# Machine-learning estimates for real and hypothetical materials (not simulated directly)

Calculations on amorphous Mg72Si28 oxynitride with 30% N with ML-r²SCAN (remark: a learned potential made the glass) yield a static dielectric constant of 9.7. With ML-HSE06, we obtain for In on Al's site in Sr3AlAs3 [Cmce] (remark: further charges may be stable) a transition level above valence band (0/-1) of 1.73 eV. Calculations on F4 Mn1 Zn1 [Imm2] with ML-GW (G₀W₀@r2SCAN) yield a predicted band gap of 5.73 eV. With ML-r²SCAN, we obtain for Ga4 Pt2 Ti3 [C2/m] a predicted band gap of 0.00 eV.